Surrogate-model predictions for real and hypothetical materials (not first-principles results):

We ran ML-r2SCAN with HSE06 band edges on the V_S defect in rhombohedral Bi2S3 in R-3c, No. 167 (remark: further charges may be stable) and found that its (1+/0) charge transition level above the VBM is 1.2 eV.